Machine-learning estimates, not calculations

compound; method; remark; work of separation [J/m2]
cubic TiN(100) on an orthorhombic SrCaSi(100) substrate; surrogate r2SCAN+rVV10; this method failed a lab check: work of separation; 0.72
tetragonal FePt(001) on a TiO2(110) (P42/mnm) substrate; surrogate r2SCAN+rVV10; this method failed a lab check: work of separation; 1.91